Estimates, from a fitted model

# ML-estimated band-gap energy [eV]
LiNbO$_{6}$Se, 3.49
CaH$_{5}$Rb$_{3}$, 4.70
orthorhombic Cs$_{2}$Ni$_{3}$S$_{4}$ (Ibam), 1.40
NNaSr, 1.24
K2TiBr6, 1.76
WSe0.96Te1.04, 1.06
Ho0.92Nd0.08VO4, 3.72
CsPb$_{2}$Cl$_{1.58}$Br$_{3.42}$, 3.84
AgTlS$_{0.2}$Se$_{1.8}$, 1.00
P$_{0.8}$Sb$_{2.2}$Se$_{4}$, 1.23
AgPrTe$_{2}$, 1.14
Y$_{0.8}$Ho$_{0.2}$AgTe$_{2}$, 1.17
Ba$_{2}$As$_{1.4}$Sb$_{0.6}$S$_{5}$, 1.92
Ba$_{3}$Co$_{2}$O$_{16}$V$_{4}$, 1.64
Cu$_{1.92}$N$_{0.1188}$Cl$_{0.0012}$O$_{0.96}$, 2.44
CuSb$_{3}$Te$_{5}$, 0.40
In1.4Ga0.6CuS3.5, 1.71
orthorhombic HoO$_{6}$Si (Cmce), 5.79
Sr9In6Ge3WS26, 2.58
CoIrO$_{3}$, 1.01
Tl$_{0.94}$Cs$_{0.06}$I, 2.73
AsCoLa$_{2}$O$_{6}$, 1.75
BaP$_{4}$, 1.70
Pb$_{0.9}$Ba$_{0.1}$F$_{2}$, 5.54
InSb0.48As0.52, 0.13
KNaO, 3.37
Eu$_{2}$Pr$_{4}$S$_{10}$Se$_{5}$Sn$_{3}$, 1.41
Bi$_{4}$Se$_{11}$Sn$_{2}$Te$_{3}$, 0.65
Rb0.7Cs0.3PbI2Br (Pm-3m), 1.92
cubic V$_{0.522}$Sb$_{0.058}$Rh$_{0.36}$Se$_{2}$ (Pa-3), 0.53
Fe$_{3}$Ga$_{4}$O$_{12}$Y, 2.29
As$_{4}$Ba$_{3}$Ho$_{2}$Se$_{16}$, 1.57